# Learned estimates of DFT results for possibly hypothetical materials (not calculations)

ML-r2SCAN meta-GGA run on ZrCu3Ga2 [P4/mmm] (remark: probably metallic, and in good metals electrons carry most of the heat) finished: minimum lattice thermal conductivity = 0.9 W/(m K)
ML-r2SCAN meta-GGA run on Pt2Ca9Zn [C2/m] (remark: probably metallic, and in good metals electrons carry most of the heat) finished: minimum lattice thermal conductivity = 0.39 W/(m K)
ML-r2SCAN meta-GGA run on Fe6NiZn4 [P-6m2] (remark: probably metallic, and in good metals electrons carry most of the heat) finished: minimum lattice thermal conductivity = 1.0 W/(m K)
ML-r2SCAN meta-GGA run on CaV2In20 [Fd-3m] (remark: probably metallic, and in good metals electrons carry most of the heat) finished: minimum lattice thermal conductivity = 0.46 W/(m K)
ML-r2SCAN meta-GGA run on Co3Ni2Ag5Ge25 [P2/m] (remark: probably metallic, and in good metals electrons carry most of the heat) finished: minimum lattice thermal conductivity = 0.76 W/(m K)
ML-r2SCAN+rVV10 run on Na2Tl2SiS4 [P-1] finished: minimum lattice thermal conductivity = 0.36 W/(m K)
ML-r2SCAN meta-GGA run on CaZr2Rh2 [P4/mmm] (remark: probably metallic, and in good metals electrons carry most of the heat) finished: minimum lattice thermal conductivity = 0.65 W/(m K)
ML-r2SCAN meta-GGA run on SrTi2O5 [C2] finished: minimum lattice thermal conductivity = 1.5 W/(m K)
ML-r2SCAN meta-GGA run on Re4B3 [R-3] (remark: probably metallic, and in good metals electrons carry most of the heat) finished: minimum lattice thermal conductivity = 1.4 W/(m K)
ML-r2SCAN meta-GGA run on HfTaCSn [P63mc] (remark: probably metallic, and in good metals electrons carry most of the heat) finished: minimum lattice thermal conductivity = 0.8 W/(m K)
ML-r2SCAN meta-GGA run on Sr4Au2P [R-3m] (remark: probably metallic, and in good metals electrons carry most of the heat) finished: minimum lattice thermal conductivity = 0.33 W/(m K)
ML-r2SCAN meta-GGA run on Mg4Mo2Ir9Pt9 [Cmmm] (remark: probably metallic, and in good metals electrons carry most of the heat) finished: minimum lattice thermal conductivity = 0.9 W/(m K)
ML-r2SCAN+rVV10 run on SiSb3 [Pm] (remark: probably metallic, and in good metals electrons carry most of the heat) finished: minimum lattice thermal conductivity = 0.40 W/(m K)
ML-r2SCAN meta-GGA run on FeAg4Zn3 [Pmmm] (remark: probably metallic, and in good metals electrons carry most of the heat) finished: minimum lattice thermal conductivity = 0.69 W/(m K)
ML-r2SCAN+rVV10 run on HgEr2Se4 [Pmna] finished: minimum lattice thermal conductivity = 0.41 W/(m K)
ML-r2SCAN meta-GGA run on LuLa3Al12 [P4/mmm] (remark: probably metallic, and in good metals electrons carry most of the heat) finished: minimum lattice thermal conductivity = 0.9 W/(m K)
ML-r2SCAN meta-GGA run on La2Pt3AgAs4 [P-4m2] (remark: probably metallic, and in good metals electrons carry most of the heat) finished: minimum lattice thermal conductivity = 0.59 W/(m K)
ML-r2SCAN+rVV10 run on SiAs4S7 [P-3m1] finished: minimum lattice thermal conductivity = 0.77 W/(m K)
ML-r2SCAN meta-GGA run on YbPtIn [P-62m] (remark: probably metallic, and in good metals electrons carry most of the heat) finished: minimum lattice thermal conductivity = 0.47 W/(m K)
ML-r2SCAN meta-GGA run on AuSc2Po4 [C2/m] (remark: probably metallic, and in good metals electrons carry most of the heat) finished: minimum lattice thermal conductivity = 0.32 W/(m K)
ML-r2SCAN meta-GGA run on Sc5NaTe4 [I4/m] (remark: probably metallic, and in good metals electrons carry most of the heat) finished: minimum lattice thermal conductivity = 0.58 W/(m K)
ML-r2SCAN meta-GGA run on Y2WZrBa3 [Cm] (remark: probably metallic, and in good metals electrons carry most of the heat) finished: minimum lattice thermal conductivity = 0.26 W/(m K)
ML-r2SCAN meta-GGA run on Ru2Sn3Te [Pm] (remark: probably metallic, and in good metals electrons carry most of the heat) finished: minimum lattice thermal conductivity = 0.70 W/(m K)
ML-r2SCAN+rVV10 run on LaPS4 [P2_1/m] finished: minimum lattice thermal conductivity = 0.45 W/(m K)
ML-r2SCAN meta-GGA run on Hf2ON [R-3m] (remark: probably metallic, and in good metals electrons carry most of the heat) finished: minimum lattice thermal conductivity = 1.2 W/(m K)
ML-r2SCAN meta-GGA run on Cs2Be3S4 [Ibam] finished: minimum lattice thermal conductivity = 0.68 W/(m K)
ML-r2SCAN meta-GGA run on ScCuGe2 [P4/nmm] (remark: probably metallic, and in good metals electrons carry most of the heat) finished: minimum lattice thermal conductivity = 1.0 W/(m K)
ML-r2SCAN meta-GGA run on Cu2HgSiSeS3 [Cm] finished: minimum lattice thermal conductivity = 0.68 W/(m K)
ML-r2SCAN meta-GGA run on NiVAs4 [I4/mcm] (remark: probably metallic, and in good metals electrons carry most of the heat) finished: minimum lattice thermal conductivity = 1.0 W/(m K)
ML-r2SCAN+rVV10 run on La2Te3Bi3 [Pmmm] (remark: probably metallic, and in good metals electrons carry most of the heat) finished: minimum lattice thermal conductivity = 0.32 W/(m K)
ML-r2SCAN meta-GGA run on Sc12Al2Ag5Ir6Au8 [R-3m] (remark: probably metallic, and in good metals electrons carry most of the heat) finished: minimum lattice thermal conductivity = 0.67 W/(m K)
ML-r2SCAN meta-GGA run on Mg3In2Ge3O12 [Ia-3d] finished: minimum lattice thermal conductivity = 1.3 W/(m K)